Learned estimates of DFT results (not calculations):

Task: estimate the ML-DFT-r2SCAN result for Sr2CuTeO6 (I4/m, no. 87).
Answer: vibrational free energy (600 K) -71 meV/atom

Q: What does ML-DFT-r2SCAN give for BaCoDyO6 (P-31c)?
A: The vibrational free energy (600 K) is -70 meV/atom.

Q: What does ML-DFT-r2SCAN give for NdPoF (P4/nmm, no. 129)?
A: The vibrational free energy (600 K) is -197 meV/atom.

Q: What does ML-DFT-r2SCAN give for BaLaTi2O5N (P1, no. 1)?
A: The vibrational free energy (600 K) is -64 meV/atom.

Task: estimate the ML-DFT-r2SCAN result for TiCr2Se4 (C2/m, no. 12).
Answer: vibrational free energy (600 K) -145 meV/atom

Task: estimate the ML-DFT-r2SCAN result for Ca3Zr5In3Ni8 (P4/m, no. 83).
Answer: vibrational free energy (600 K) -167 meV/atom

Q: What does ML-r²SCAN+rVV10 give for Tl2GeO3 (C2/m, no. 12)?
A: The vibrational free energy (600 K) is -140 meV/atom.

Task: estimate the ML-DFT-r2SCAN result for Ga2Fe2NiBi4 (P21, no. 4).
Answer: vibrational free energy (600 K) -218 meV/atom